Properties predicted by machine learning for materials that may not exist.

With ML-r2SCAN with HSE06 band edges, we obtain for the Sr_i defect in FHSr (space group #129) (defect formation energy minimized over growth conditions) (remark: further charges may be stable) a midgap formation energy of 3.2 eV.

Calculations on Ca vacancy in Sb2Ca3As4 (space group P21/c) (in the growth that favours it most) with ML-r2SCAN+rVV10 with HSE06 band edges (remark: further charges may be stable) yield a midgap formation energy of 1.4 eV.

Calculations on Y vacancy in Y6MoO12 (space group R-3) (in the growth that favours it most) with ML-r2SCAN with HSE06 band edges (remark: further charges may be stable) yield a midgap formation energy of 4.2 eV.

Calculations on the Fe_i defect in Lu2S2Se (space group #71) (defect formation energy minimized over growth conditions) with ML-r2SCAN with HSE06 band edges (remark: further charges may be stable) yield a midgap formation energy of 1.1 eV.

With ML-r2SCAN+rVV10 with HSE06 band edges, we obtain for Ca on Sn's site in Ca2SnSe3 (space group P-3m1) (in the growth that favours it most) (remark: further charges may be stable) a midgap formation energy of -0.1 eV.

With an ML model of the study of a defect (r2SCAN, against HSE06's band edges), we obtain for the H_i defect in alpha-O6SrTa2 (remark: further charges may be stable) a ΔE_f of the defect at midgap under optimal growth conditions for its formation of -0.2 eV.

With ML-r2SCAN+rVV10 with HSE06 band edges, we obtain for the F_Te defect in Ag2HgSSnTe3 (space group #8) (defect formation energy minimized over growth conditions) (remark: further charges may be stable) a midgap formation energy of 1.2 eV.

With ML-r2SCAN+rVV10 with HSE06 band edges, we obtain for the Te_Zn defect in ordered Mg0.125Zn0.875Te (space group #216) (defect formation energy minimized over growth conditions) (remark: further charges may be stable) a midgap formation energy of 1.8 eV.

Calculations on the Br_Se defect in Hg3SSe2 (space group #9) (defect formation energy minimized over growth conditions) with ML-r2SCAN+rVV10 with HSE06 band edges (remark: further charges may be stable) yield a midgap formation energy of -0.2 eV.

With ML-r2SCAN+rVV10 with HSE06 band edges, we obtain for N on S's site in Ag2CdSnS4 (space group I-42m) (in the growth that favours it most) (remark: further charges may be stable) a midgap formation energy of 3.6 eV.

Calculations on interstitial H in InGa3N4 (space group P3m1) (in the growth that favours it most) with ML-r2SCAN with HSE06 band edges (remark: further charges may be stable) yield a midgap formation energy of 0.9 eV.

With ML-r2SCAN+rVV10 with HSE06 band edges, we obtain for the Ga_Sb defect in GaK2Sb2 (space group #62) (defect formation energy minimized over growth conditions) (remark: further charges may be stable) a midgap formation energy of 0.9 eV.

Calculations on Lu on Be's site in CuBe3LuS5 (space group P1) (in the growth that favours it most) with ML-r2SCAN with HSE06 band edges (remark: further charges may be stable) yield a midgap formation energy of 1.8 eV.

Calculations on the V_Nb defect in GaIr2Nb2Sb (space group #122) (defect formation energy minimized over growth conditions) with ML-r2SCAN with HSE06 band edges (remark: further charges may be stable) yield a midgap formation energy of 3.3 eV.

Calculations on the In_Ge defect in Ca6GeO8 (space group #225) with an ML model of the study of a defect (r2SCAN, against HSE06's band edges, with one trapped carrier's self-interaction removed) (remark: further charges may be stable) yield a ΔE_f of the defect at midgap under optimal growth conditions for its formation of 0.2 eV.

With ML-r2SCAN with HSE06 band edges, we obtain for the O_Sb defect in O5PaSb (space group #51) (defect formation energy minimized over growth conditions) (remark: further charges may be stable) a midgap formation energy of 7.2 eV.

Calculations on the Te_As defect in As2CaGa2 (space group #166) (defect formation energy minimized over growth conditions) with ML-r2SCAN with HSE06 band edges (remark: further charges may be stable) yield a midgap formation energy of 1.9 eV.

With ML-r2SCAN with HSE06 band edges, we obtain for the V_Cu defect in Ca2CuNaS3 (space group #160) (defect formation energy minimized over growth conditions) (remark: further charges may be stable) a midgap formation energy of -0.4 eV.

Calculations on Te on P's site in CdP4 (space group P21/c) (in the growth that favours it most) with ML-r2SCAN with HSE06 band edges (remark: further charges may be stable) yield a midgap formation energy of 1.4 eV.

Calculations on Ge on P's site in MnSiP5 (space group P-1) (in the growth that favours it most) with ML-r2SCAN+rVV10 with HSE06 band edges (remark: further charges may be stable) yield a midgap formation energy of 0.7 eV.

With ML-r2SCAN with HSE06 band edges, we obtain for the Er_Na defect in ErNaO2 (space group #15) (defect formation energy minimized over growth conditions) (remark: further charges may be stable) a midgap formation energy of -1.2 eV.

Calculations on the H_i defect in O4PSc (space group #141) with an ML model of the study of a defect (r2SCAN, against HSE06's band edges, with one trapped carrier's self-interaction removed) (remark: further charges may be stable) yield a ΔE_f of the defect at midgap under optimal growth conditions for its formation of 1.7 eV.

Calculations on the H_i defect in ordered Sn0.25Ge0.5Si0.25 (space group #122) with an ML model of the study of a defect (r2SCAN, against HSE06's band edges) (remark: further charges may be stable) yield a ΔE_f of the defect at midgap under optimal growth conditions for its formation of 1.9 eV.

Calculations on the P_Se defect in BCu3In2Se6 (space group #5) (defect formation energy minimized over growth conditions) with ML-r2SCAN with HSE06 band edges (remark: further charges may be stable) yield a midgap formation energy of 0.9 eV.

Calculations on the V_Cd defect in CaCd2Se2Te (space group #36) (defect formation energy minimized over growth conditions) with ML-r2SCAN+rVV10 with HSE06 band edges (remark: further charges may be stable) yield a midgap formation energy of 1.7 eV.

With ML-r2SCAN with HSE06 band edges, we obtain for the Bi_i defect in Bi2O9Te3 (space group #14) (defect formation energy minimized over growth conditions) (remark: further charges may be stable) a midgap formation energy of 2.9 eV.

With ML-r2SCAN with HSE06 band edges, we obtain for the F_O defect in O4ScTa (space group #13) (defect formation energy minimized over growth conditions) (remark: further charges may be stable) a midgap formation energy of -0.9 eV.

Calculations on the Al_Zn defect in BeTe4Zn3 (space group #121) (defect formation energy minimized over growth conditions) with ML-r2SCAN+rVV10 with HSE06 band edges (remark: further charges may be stable) yield a midgap formation energy of 0.6 eV.

With ML-r2SCAN with HSE06 band edges, we obtain for the Sn_Bi defect in Bi6O16P2Ti (space group #146) (defect formation energy minimized over growth conditions) (remark: further charges may be stable) a midgap formation energy of 1.4 eV.

Calculations on interstitial H in Mg2GeSe4 (space group Pnma) (in the growth that favours it most) with ML-r2SCAN with HSE06 band edges (remark: further charges may be stable) yield a midgap formation energy of 1.5 eV.

Calculations on the C_O defect in CaO6P2 (space group #9) (defect formation energy minimized over growth conditions) with ML-r2SCAN with HSE06 band edges (remark: further charges may be stable) yield a midgap formation energy of 4.0 eV.

Calculations on the V_P defect in P4Ru (space group #2) (defect formation energy minimized over growth conditions) with ML-r2SCAN with HSE06 band edges (remark: further charges may be stable) yield a midgap formation energy of 3.1 eV.